Surrogate-model predictions

[ML-estimated HSE06] hexagonal La2O3, 1NN complex of one C atom in place of a host La atom with the Si_La substitutional defect: charge-conserving binding energy for C_La(-1) + Si_La(+1) → C_La–Si_La(0) = 1.05 eV